| Formula | Space group | Functional | CBM effective mass [m_0] |
|---|---|---|---|
| C6H6N2O4S | P21 | ML-r2SCAN+rVV10 | 7.2 |
| PH26C10N7O12 | P21/c | ML-r2SCAN+rVV10 | 9.9 |
| FI2Pu | Immm | ML-r2SCAN+rVV10 | 9.7 |
| Ba3NpO9Pu2 | C2/m | ML-r2SCAN | 10.4 |
| Gd2Ge2O14S2Zn | P-1 | ML-r2SCAN | 1.12 |
| At12P6SZn4 | I-43m | ML-r2SCAN | 0.29 |
| Ba2Ca2P2O | I4/mmm | ML-r2SCAN+rVV10 | 0.271 |
| Ca2S3Sr | P-3m1 | ML-r2SCAN | 0.44 |
| C22H20LiN4O6 | P-1 | ML-r2SCAN+rVV10 | 10.5 |
| NaPuH2Br8 | P1 | ML-r2SCAN+rVV10 | 19.0 |
| Cu3La2O6 | Cmm2 | ML-r2SCAN+U | 2.10 |
| BaO7Y4 | Pnma | ML-r2SCAN | 0.87 |